Estimates, from a fitted model

Table. ML-estimated energy gap [eV].
Sr2EuTaO6, 3.6
Y3Si5P9O, 1.3
Rb2Gd4Ag4S9, 2.3
KH3C3SN2O3, 3.8
KCaIn2Sb2As2, 0.52
ZnPbGaN3, 1.2
Bi3LuTe6, 0.29
K0.9Rb0.1AsSe2, 1.8